Rough figures, taken from calculations and perturbed at random

compound	space group	case	functional	remark	result
rhombohedral LaAlO3	R-3c	oxygen vacancy beside substitutional nitrogen on the oxygen sublattice	approximate HSE06	-	complex binding energy with E_F at the conduction band's bottom 0.3 eV
Si-I	-	one Bi atom in place of a host Si atom adjacent to the In_Si substitutional defect	approximate HSE06	-	pair binding energy for a Fermi level at the conduction band's bottom 1 eV
α-Al2O3	-	Mg on Al's site next to a vacancy of Al	approximate HSE06	Mg_Al–v_Al(+2) can rearrange into a lower defect; the host may rearrange around Mg_Al–v_Al(+2); Mg_Al–v_Al can rearrange into a lower defect; v_Al(+2) can rearrange into a lower defect; the host may rearrange around v_Al(+2); v_Al can rearrange into a lower defect	binding energy (positive if they attract) (Mg_Al(0) + v_Al(+2) → Mg_Al–v_Al(+2)) 0.88 eV
HfZrO4	Pc	Ga atom occupying a Hf site next to Sc substituting for Hf, an ordered alloy	approximate HSE06	-	energy released by the reaction Ga_Hf(-1) + Sc_Hf(-1) → Ga_Hf–Sc_Hf(-2) -0.09 eV
wurtzite AlN	P63mc	Ga_Al-S_N pair	approximate HSE06	-	binding energy (attraction positive) for Ga_Al(0) + S_N(0) + e⁻ → Ga_Al–S_N(-1) 0.41 eV
cubic Y2O3	-	nearest-neighbour pair of one Si atom in place of a host Y atom and a single Al atom replacing Y	approximate HSE06	-	pair binding energy at total charge +2 0.21 eV
monoclinic HfO2	-	Sc_Hf-Li_i complex	approximate HSE06	-	E_B (neutral) 5.61 eV
4H-SiC	-	B_Si substitution next to an extra, interstitial hydrogen atom	approximate HSE06	-	binding energy for all-neutral constituents 4 eV
zinc-blende ZnSe	F-43m	nearest-neighbor pair of indium at a zinc site and substitutional aluminum on the zinc sublattice	approximate HSE06	-	binding energy (positive if they attract) (between neutral defects) -0.38 eV
wurtzite GaN	-	Be_Ga-In_Ga pair	approximate HSE06	-	neutral binding energy 0.21 eV
zinc-blende GaAs	F-43m	Ga on As's site next to S on As's site	approximate HSE06	-	binding energy at E_F = mid-gap 0.68 eV
β-Si3N4	-	nearest-neighbor pair of substitutional P on the Si sublattice and Mg on the Si site	approximate HSE06	-	pair binding energy at total charge +1 0.85 eV